Learned estimates of DFT results for materials that may not exist (not simulated directly)

crystal & functional & remark & hole barrier from the first layer into the second [eV] \\
\hline
junction between β-(Al$_{0.75}$Ga$_{0.25}$)$_{2}$O$_{3}$ and β-Ga$_{2}$O$_{3}$ on β-Ga$_{2}$O$_{3}$(001) & an ML model of a dielectric-dependent hybrid with spin–orbit coupling & this method failed a lab check & -0.26 \\
β-Al0.5In0.25Ga1.25O3/β-AlIn0.25Ga0.75O3 on β-AlIn0.5Ga0.5O3(010) & an ML model of a dielectric-dependent hybrid with spin–orbit coupling & this method failed a lab check & 0.18 \\
junction between β-(In$_{0.25}$Ga$_{0.75}$)$_{2}$O$_{3}$ and β-(Al$_{0.75}$In$_{0.25}$)$_{2}$O$_{3}$ on β-Al$_{1.25}$In$_{0.25}$Ga$_{0.5}$O$_{3}$(010) & an ML model of a dielectric-dependent hybrid with spin–orbit coupling & this method failed a lab check & 0.31 \\
junction between β-Al$_{0.75}$In$_{0.5}$Ga$_{0.75}$O$_{3}$ and β-(Al$_{0.75}$In$_{0.25}$)$_{2}$O$_{3}$ on β-Al$_{1.25}$In$_{0.5}$Ga$_{0.25}$O$_{3}$(−201) & an ML model of a dielectric-dependent hybrid with spin–orbit coupling & this method failed a lab check & 0.36 \\
junction between K$_{0.5}$Na$_{0.5}$TaO$_{3}$ and Ba$_{0.5}$Sr$_{0.5}$TiO$_{3}$ on SrTiO$_{3}$(001) & an ML model of a dielectric-dependent hybrid with spin–orbit coupling & this method failed a lab check & -0.55 \\
junction between NaTaO$_{3}$ and KTaO$_{3}$ on LaGaO$_{3}$(001) & an ML model of a dielectric-dependent hybrid with spin–orbit coupling & this method failed a lab check & -0.12 \\
β-Al1.5In0.5O3/β-AlIn0.5Ga0.5O3 on β-Al0.5Ga1.5O3(−201) & an ML model of a dielectric-dependent hybrid with spin–orbit coupling & this method failed a lab check & -0.28 \\
junction between BaSnO$_{3}$ and Sr$_{0.5}$Pb$_{0.5}$HfO$_{3}$ on AgNbO$_{3}$(001) & an ML model of a dielectric-dependent hybrid with spin–orbit coupling & this method failed a lab check & -1.60 \\